Surrogate-model predictions

Compound	Symmetry	System	Functional	Remark	Result
alpha-GaN	-	I on N's site next to interstitial Ga	ML-HSE06	shallow levels aren't counted	energy of the +5/+3 transition above the valence band top 1.44 eV
InGaZnO4	P2/m	K on the Ga sublattice with a single Sb atom replacing Zn as its nearest neighbour, an ordered alloy	ML-HSE06	-	fixed-charge binding energy (q = +3) 0.36 eV
diamond cubic Si	-	Pt_Si-Fe_i complex	estimated HSE06	-	energy gain upon Pt_Si(0) + Fe_i(+1) → Pt_Si–Fe_i(+1) 0.71 eV
m-HfO2	-	Ti-on-Hf substitution and the Ta-on-Hf substitution side by side	ML-estimated HSE06	shallow levels aren't counted	position of the 0/-1 level above the VBM 4.78 eV